These notes report only estimates from a machine-learned model of what the named methods would give, not calculations or measurements. Some random noise has been added.

Estimated HSE06 pair binding energy (neutral charge states, negative if unbound) for vanadium on a host lattice site next to the H-on-C substitution in C: 8.5 eV.
The short answer is that the estimated HSE06 association energy (energy released on pairing, with all species neutral) for the Au interstitial with one Cl atom in an interstitial position as its nearest neighbour in wurtzite AlN is about 1.3 eV.
Entry for Mo at a site normally held by Ga paired with a single W interstitial at nearest-neighbour distance in GaSb (F-43m): estimated HSE06 defect binding energy (pair and separate parts all uncharged, positive means bound) = 1.7 eV.
The neutral-pair binding energy for the first-neighbour pair formed by Na substituting for Zn and one Ni atom in place of a host Zn atom in zinc-blende ZnSe, according to estimated HSE06, is about 2.4 eV.
Our estimated HSE06 estimate of the pair binding energy for Au at an interstitial site next to the Ag_Ca substitutional defect in CaF2 (Fm-3m) (remark: all defects neutral) is about 2.7 eV.
Evaluating the pair binding energy (neutral charge states, negative if unbound) for a single Na interstitial and a single Ag interstitial in adjacent positions in the zircon, ZrSiO4 lattice with estimated HSE06 gives 1.2 eV.
Next is fluorite CaF2 with Ge at a site normally held by Ca sitting right next to a single O interstitial, where estimated HSE06 puts the pair binding energy (neutral charge states, negative if unbound) at 6.8 eV.
Next is substitutional Cl on the Se site immediately neighbouring Au at a site normally held by W in monolayer WSe2 (remark: all defects neutral), where estimated HSE06 puts the defect-pair binding energy at 2.5 eV.
For a single Mg atom replacing N immediately neighbouring S at a site normally held by O in Si2N2O, we find the estimated HSE06 pair binding energy (neutral charge states, negative if unbound) to be about 0.34 eV.
The estimated HSE06 prediction for the defect binding energy (pair and separate parts all uncharged, positive means bound) of substitutional W on the Sn site as a nearest neighbour of the Sn vacancy in SnO is about 1.3 eV.
